## glassy Al0.47Sc0.45Si0.08Ox
an ML model of a learned potential results
ρ: 3.31 g/cm^3

## SbAsSe4 in P21
ML-G0W0 with spin-orbit coupling results
predicted Eg: 1.67 eV

## YMo3O11 in P21, (10-1) facet
ML-r2SCAN+U results
E_vac − E_VBM: 8.18 eV

## BaCaMg2P4O14 in P21/c
ML-HSE06 results
predicted Eg: 7.38 eV

## NbNiZn in I4mm
ML-HSE06 results
predicted Eg: 0.00 eV

## Sr3InAlO6 in R-3c
ML-r2SCAN results
static εr: 12.8

## Ge0.90625Sn0.09375/In0.5Al0.4375Ga0.0625P on GaAs(001)
ML-HSE06 + spin-orbit coupling results
remark: this method failed a lab check
CBO (In0.5Al0.4375Ga0.0625P − Ge0.90625Sn0.09375): 0.22 eV

## α-FeSi2/β-Ga2O3 (010) interface
ML-r2SCAN with HSE06 band edges results
remark: this method failed a lab check
ΦBn: 0.30 eV

## Mn2GaSi in P4/mmm
ML-r2SCAN results
shear modulus of elasticity: 78 GPa

## bismuth sulfide in C2/m
ML-r2SCAN results
remark: without LO-TO splitting
ω_max(Γ): 290 1/cm

## RhCoPt2 in P4/mmm, (103) surface
ML-RPBE results
*OH adsorption energy ΔE from RPBE: 0.29 eV

## cesium tetrafluoroborate in Pnma, Sr incorporated on the Cs sublattice (Sr_Cs), in the growth that favours it most
ML-r2SCAN with HSE06 band edges results
remark: further charges may be stable
energy of defect formation with the Fermi level at the gap centre: -0.68 eV